Machine-learning estimates, not calculations

HfO2 (Pca21), Ca on Hf's site next to Zr on Hf's site
functional: surrogate HSE
complex binding energy (> 0 is attractive) for Fermi level in the middle of the gap: 0.04 eV

HfZrO4 (Pc), La on Hf's site next to Sb on Zr's site, an ordered alloy
functional: ML-HSE
complex binding energy (> 0 is attractive) for (La_Hf-Sb_Zr)²⁻ formed from La_Hf⁻ + Sb_Zr⁻: 0.08 eV

diamond cubic Si (Fd-3m), As on Si's site next to Re on Si's site
functional: surrogate HSE
complex binding energy (> 0 is attractive) for (As_Si-Re_Si)²⁺ formed from As_Si⁺ + Re_Si⁺: -0.04 eV

wurtzite GaN (P63mc), S on N's site next to Ta on Ga's site
functional: ML-HSE
remark: shallow levels aren't counted
(2+/+) charge transition level above the VBM: 2.12 eV

ZB gallium(III) arsenide, Cl-on-As substitution adjacent to an Al-on-Ga substitution
functional: surrogate HSE
complex binding energy (> 0 is attractive) for neutral pair from neutral constituents: 0.36 eV

HfSiO4 (I41/amd), F on O's site next to Sr on Si's site
functional: ML-HSE
remark: shallow levels aren't counted
(3+/2+) charge transition level above the VBM: 0.16 eV

4H-carborundum, Pd-on-Si substitution adjacent to a P-on-Si substitution
functional: surrogate HSE
complex binding energy (> 0 is attractive) for neutral pair from neutral constituents: 2.52 eV

C (Fd-3m), Be on C's site next to Be on C's site
functional: estimated HSE
complex binding energy (> 0 is attractive) for Fermi level at the valence band maximum: 4.24 eV